Estimates, from a fitted model

The ML-estimated energy of formation of La$_{2}$F$_{3}$ is roughly -3.44 eV/at..